We used a machine-learned model to estimate what the named method would give for every value below; these are not calculations or measurements. Some random noise has been added.

For one Cu atom in an interstitial position attached to the dopant-decorated vacancy As4V in Si (elemental silicon), ML-estimated HSE06 hybrid DFT gives the interstitial binding energy (relative to the existing neutral cluster and a distant neutral interstitial, positive if bound) as 3.1 eV.
When the Os(0001)/Nb2O5(111) interface after the addition of Zr at 1/2 monolayer coverage (remark: not checked against measurements) is treated with ML-estimated r2SCAN meta-GGA, the relaxed separation work (lower of the values for leaving the impurity on the film or on the substrate) is about 2.95 J m-2.
The ML-estimated r2SCAN meta-GGA functional places the energy of segregation (dopant at the optimal interface site minus dopant in the semiconductor) for the AuGa/Ge(110) interface with a single Ru interstitial (remark: an idealized interface) at about -1.8 eV.
For a complex of a hydrogen interstitial and a substitutional gold impurity at the boron site in cubic boron arsenide, the E$_b$ for neutral defects (positive = bound) expected from ML-estimated HSE06 hybrid DFT is 1.8 eV.
The ML-estimated HSE06 hybrid DFT pair binding energy for neutral defects (positive = bound) for Ru on Ge's site next to interstitial F in alpha-quartz GeO2 (P3121) is about 2.78 eV.
What does ML-estimated r²SCAN+rVV10 give for the separation energy per unit area (after relaxation, impurity kept on the side that minimizes the energy) of TaB(111) coated with Zn(0001), with 1.2e15 H atoms per square centimetre at the boundary (remark: this method has passed no lab check, and failed one on pairs that react)? about 0.99 J m-2.
Q: What is the ML-estimated HSE06 hybrid DFT sequential binding energy (energy with which the preformed neutral cluster holds one further neutral interstitial) for an interstitial vanadium atom trapped by a monovacancy with four Te substituted in its first shell in α-germanium? A: 1.12 eV.
For a vacancy of Si next to interstitial Zr in zinc-blende SiGe (F-43m, an ordered alloy), the pairing energy (neutral defects, positive means attraction) expected from ML-estimated HSE06 hybrid DFT is 2.73 eV.
Property: relaxed work of adhesion; system: Pd(001) on W-ended W2B(001) with 4.9 atoms/nm² of Zr where the two meet (remark: not checked against measurements); ML-estimated r2SCAN meta-GGA value: 3.73 J m-2.
For Br at a substitutional site complexed with Zr at a substitutional site in α-Ge, ML-estimated HSE06 hybrid DFT gives the binding energy (positive = bound) for neutral pair from neutral constituents as 2.3 eV.
In the ML-estimated HSE06 hybrid DFT description of Ag on Si's site next to interstitial Ta in zinc-blende SiGe (F-43m, an ordered alloy), the pairing energy (neutral pair from neutral constituents, > 0 is attractive) is about 1.7 eV.
The value we adopt for the ML-estimated HSE06 hybrid DFT association energy (energy released on pairing, with all species neutral) of an adsorbed B atom and the Re-on-W substitution side by side in 1L-WSe2 is 1.76 eV.
ML-estimated r2SCAN meta-GGA puts the work of separation (relaxed separated slabs minus the joined interface, per unit area, with the impurity on its preferred side) for the Al(111)/HfSi2(101) stack with Cl impurities at 1.3e15 cm⁻² between the layers (remark: not checked against measurements) at 1.1 J m-2.
With ML-estimated r2SCAN meta-GGA, the energy of segregation (dopant at the optimal interface site minus dopant in the semiconductor) for an interface between TiAl and SiGe(110) containing one Na atom in an interstitial position (remark: an idealized interface) is about -1.50 eV.
Based on ML-estimated HSE06 hybrid DFT, the E$_b$ (positive means attraction) for neutral pair from neutral constituents for the sulfur–ruthenium complex (S$_{\mathrm{Ge}}$–Ru$_{\mathrm{Ge}}$) in diamond-cubic Ge (No. 227) is estimated at about 2.1 eV.
If ML-estimated r²SCAN+rVV10 is used for the Au(111)-on-KCl(001) interface carrying B impurities at 9.4e14 cm⁻² (remark: this method failed a lab check: a work of adhesion's change between two substrates), the resulting relaxed work of separation is 0.3 J m-2.
Here the relaxed separation work for an interface holding F at a dose of 1.3e15 cm^-2 between Pd(111) and polar orthorhombic hafnia-type HfO2(210) (remark: this method failed a lab check: a work of adhesion's change between two substrates) is given by ML-estimated r²SCAN+rVV10 as 1.4 J m-2.
